Estimated by a model fitted to DFT

1. h-BN, zirconium atom occupying a boron lattice site paired with a carbon atom occupying a boron lattice site: estimated HSE06 complex binding energy for (C(B)–Zr(B))^2- formed from C(B)^1- + Zr(B)^1- (positive if bound) 1.3 eV